# Learned estimates of DFT results for real and hypothetical materials

ML-r2SCAN+rVV10 gives amorphous Co72Ba16Al12 oxide (remark: a learned potential made the glass) a density of 5.20 g/cm3.

ML-r2SCAN+rVV10 gives amorphous Zn68Bi28Y4 oxide (remark: a learned potential made the glass) a density of 6.79 g/cm3.

ML-r2SCAN+rVV10 predicts that a-P0.82Ge0.11Si0.07 (remark: a learned potential made the glass) has a density of 2.96 g/cm3.

ML-r2SCAN+rVV10 predicts that a-In0.43Sn0.4W0.17O1.96 (remark: a learned potential made the glass) has a density of 6.79 g/cm3.

ML-r²SCAN gives Fe0.48Hf0.21Zr0.2Si0.11 amorphous alloy (remark: a learned potential made the glass) a density of 8.89 g/cm3.

ML-r2SCAN+rVV10 predicts that a-Zr0.46Al0.39Lu0.15O1.73 (remark: a learned potential made the glass) has a density of 5.34 g/cm3.

ML-r²SCAN predicts that amorphous Ca53Zr23Pd15Ti9 (remark: a learned potential made the glass) has a density of 3.26 g/cm3.

ML-r²SCAN predicts that Fe0.78B0.11Zr0.11 amorphous alloy (remark: a learned potential made the glass) has a density of 7.36 g/cm3.

ML-r²SCAN predicts that amorphous Co70B21Sn9 (remark: a learned potential made the glass) has a density of 8.38 g/cm3.

ML-r2SCAN+rVV10 gives amorphous Mo53Lu47 oxide (remark: a learned potential made the glass) a density of 6.78 g/cm3.

ML-r2SCAN+rVV10 predicts that amorphous Ge16As15Se69 (remark: a learned potential made the glass) has a density of 4.22 g/cm3.

ML-r2SCAN+rVV10 gives amorphous As42Te47Se11 (remark: a learned potential made the glass) a density of 5.23 g/cm3.

ML-r2SCAN+rVV10 gives amorphous S41Zn25In19Si15 oxide (remark: a learned potential made the glass) a density of 3.88 g/cm3.

ML-r2SCAN+rVV10 predicts that amorphous Te39S31Al30 oxide (remark: a learned potential made the glass) has a density of 4.03 g/cm3.

ML-r2SCAN+rVV10 predicts that amorphous Si16Ge18Ga41S25 (remark: a learned potential made the glass) has a density of 4.20 g/cm3.

ML-r2SCAN+rVV10 gives amorphous Sc61W21Te10Al8 oxide (remark: a learned potential made the glass) a density of 4.89 g/cm3.